Estimated by a model fitted to DFT

Compound	Theory	Remark	W_sep [J m-2]
orthorhombic Nb5B6(010) deposited on cubic CdF2(111)	ML-estimated r²SCAN+rVV10	this method failed a lab check: work of separation	2.2